Estimated by a model fitted to DFT

Within estimated HSE06, Cl at an interstitial site with the Cl interstitial as its nearest neighbour in rutile GeO2 (space group P42/mnm) (remark: shallow levels aren't counted) is found to have a E(+2/0) − E_VBM of 2.48 eV.
Within ML-HSE06, one As atom in place of a host N atom adjacent to Nb at a site normally held by Al in wurtzite AlN (space group P63mc) (remark: shallow levels aren't counted) is found to have a transition level for -1/-2 relative to the VBM of 5.52 eV.
A missing antimony atom beside a scandium atom occupying a gallium site in zinc-blende GaSb (space group F-43m) was studied in surrogate HSE06 (remark: shallow levels aren't counted), where its +1/-1 level, VBM-referenced equals 0.32 eV.
An extra, interstitial F atom beside substitutional Cl on the O sublattice in MgO (space group Fm-3m) was studied in ML-HSE06 (remark: shallow levels aren't counted), where its +1/0 ionization level above the VBM equals 0.68 eV.
Within ML-predicted HSE06, Ni substituting for Al paired with the Nb_Al substitutional defect at nearest-neighbour distance in α-Al2O3 (space group R-3c) (remark: shallow levels aren't counted) is found to have a ε(-1/-2) − E_V of 6.42 eV.
Within estimated HSE06, the Ba_In-Be_In complex in bixbyite In2O3 (remark: shallow levels aren't counted) is found to have a thermodynamic 0/-1 level above the valence band of 1.56 eV.
The N_O-Ti_Si pair in ZrSiO4 (space group I41/amd) was studied in surrogate HSE06 (remark: shallow levels aren't counted), where its ε(0/-1) − E_V equals 2.53 eV.
Within ML-predicted HSE06, a complex of one Y atom in place of a host Ga atom and one F atom in an interstitial position at nearest-neighbour separation in wurtzite GaN (remark: shallow levels aren't counted) is found to have a (0/-1) level measured from the valence band maximum of 0.63 eV.
Within ML-HSE06, a complex of one B atom in place of a host Sn atom and Ni at an interstitial site at nearest-neighbour separation in tetragonal rutile SnO2 (remark: shallow levels aren't counted) is found to have a E(+3/+2) − E_VBM of 0.01 eV.
A single Cu interstitial as a nearest neighbour of one C atom in place of a host O atom in wurtzite ZnO (space group P63mc) was studied in surrogate HSE06 (remark: shallow levels aren't counted), where its position of the +4/+2 level above the VBM equals 0.06 eV.
The 1NN complex of the Be_Zr substitutional defect with Sr occupying one Zr site in monoclinic ZrO2 was studied in surrogate HSE06 (remark: shallow levels aren't counted), where its energy of the -2/-4 transition above the valence band top equals 2.29 eV.
Br on the As sublattice directly beside Se on the As sublattice in zinc-blende GaAs was studied in ML-predicted HSE06 (remark: shallow levels aren't counted), where its transition level above valence band (+3/+1) equals 0.73 eV.